Estimates, from a fitted model

Columns: ML-estimated forbidden gap [electron-volts]; ML-estimated Debye temperature θ_D [kelvins]
SrPr₂SiAg₂O₇, 3.13 340
orthorhombic Ca₀.₀₉Y₀.₉₁CrO₃ [Pnma, orthorhombic], 3.19 610
Mo₂As₂PbO₁₂, 2.88 340
Lu₀.₃₇Tm₀.₆₃PO₄, 8.28 490
RbYbBr₃, 2.65 150
Ca2RhClO3, 1.65 360
K₂TbCu₃Te₄, 1.17 180
BiZnVO5, 2.47 320
Cu₃AsS₄Br, 1.66 280
CdI₁.₉₈Br₀.₀₂, 3.55 120
Ba₂NaO₆Te, 3.80 390
Lu3Bi5O12 [Pmna], 2.85 280
ScP₀.₉₅As₀.₀₅Se₄, 1.57 200
NaTb₉Cd₄Se₁₈, 1.96 200
Ba3Ge(SbSe4)2, 1.11 180
Tl₂Zn₂GeS₄, 2.25 200
Na₂Al₂Ge₃, 0.74 280
potassium europium double molybdate, 3.31 310
Si₃Sb₄, 0.68 230
Zn₀.₈₂Cd₀.₁₈Se, 2.40 250
In₀.₄₂Ga₁.₅₈HgSe₄, 1.87 200
K₆Ta₃.₂₇Nb₀.₇₃S₂₂, 1.96 200
Sm₂Ag₃P₃O₁₂, 3.76 330
CdS₀.₈O₀.₂, 2.16 210
K₂V₂S₆, 1.28 210
MnC₂(SeN)₂, 3.85 200
PtSe₁.₆S₀.₄, 0.84 210
GeB2H6I2, 4.19 160
Ba₂CaO₆Se, 3.79 450
CsAlSn₂S₆, 2.81 210
K₂SnI₄Br₂, 1.66 110
Cs5GeP2.85Si0.15, 1.31 130